Read every value below as a machine-learned estimate of what the stated method would give, not as a calculation or measurement. Some random noise has been added.

ML-estimated r2SCAN predicts the dopant segregation energy (best interface site relative to the semiconductor interior, negative if the interface is preferred) for a single F interstitial in the interfacial region of TiGe2/Si(111) (remark: an idealized interface) to be -1.2 eV.
With the ML-estimated r2SCAN functional, the segregation energy per atom (most stable interface position minus a position inside the semiconductor) for Ga on the Si sublattice at the junction of amorphous La0.6Sc0.4O1.5 and SiGe(001) (remark: an idealized interface; a learned potential made the glass) works out to about -0.3 eV.
Q: What is the ML-estimated r2SCAN+rVV10 relaxed separation energy per unit area for Cr(110) on rock salt-type VC(110) with 11.0 atoms/nm² of S between them (remark: this method has passed no lab check, and failed one on pairs that react)? A: 1.22 J/m².
[ML-estimated r2SCAN] The interfacial work of separation (both surfaces relaxed, impurity retained by the one that binds it more strongly) for an interface holding F at 0.94 monolayer coverage between Ta(110) and Ti2N(111) (anti-rutile structure) (remark: not checked against measurements) is 0.7 J/m2.
According to ML-estimated r2SCAN+rVV10, the work of adhesion (energy per area to part the interface into relaxed surfaces, leaving the impurity where the energy is lower) for an interface holding 8.2 atoms/nm² of Mg between Re(0001) and ζ-Fe2N-type Mo2C(111) (remark: this method has passed no lab check, and failed one on pairs that react) equals 3.1 J/m2.
Based on ML-estimated HSE06, the neutral complex binding energy for the As_Ge substitutional defect next to Li on the Si sublattice in SiGe is estimated at 2.1 eV.
With ML-estimated r2SCAN, the bulk-to-interface transfer energy (dopant energy at the best interface site minus that in the semiconductor) for Al substituting for Si at the interface between Nb and SiGe(001) (remark: an idealized interface) is about -0.5 eV.
